Estimated by a model fitted to DFT

We ran ML-HSE06 on Be on B's site next to interstitial Co in BN (F-43m) (remark: shallow levels aren't counted) and found that its (0/+1) level relative to the valence band maximum is 2.67 eV.
When Ca on W's site next to interstitial Na in 2H-WSe2 (P63/mmc) is calculated with estimated HSE06 (remark: shallow levels aren't counted), the (0/+1) level relative to the valence band maximum is 0.08 eV.